Estimates, from a fitted model

For each compound: ML-estimated heat conductivity [W/(m K)]; ML-estimated Debye temperature [K]; ML-estimated enthalpy of formation [eV atom⁻¹]; ML-estimated mean atomic volume [Å³ per atom]; ML-estimated Young modulus [GPa]
In6Y2Pr2S15 | 0.9 280 -1.4 22 76
KMg0.6Be0.4P | 3.7 360 -0.70 24 54
Al2MnNi | 30 530 -0.45 12.9 201
BaNd2Se5Zn | 0.80 230 -1.9 26 72
BaSiTe3 | 0.62 150 -1.0 35 27.8
CeNa8O6 | 3.6 460 -2.0 14.2 87
Sc2Pd0.02Mn0.98S4 [#227] | 4.1 350 -1.8 21 73
GePtO4 | 21 500 -1.2 10.2 276